Estimates from a network trained on simulations for possibly hypothetical materials:

| compound | functional | remark | conduction band step from the first layer to the second layer [eV] |
|---|---|---|---|
| Pb0.5Ba0.5TiO3/Ca0.5Pb0.5Sn0.5Ti0.5O3 heterostructure, pseudomorphic on K0.5Ag0.5Ta0.75Sb0.25O3(001) | an ML model of a dielectric-dependent hybrid with spin–orbit coupling | this method failed a lab check | 1.10 |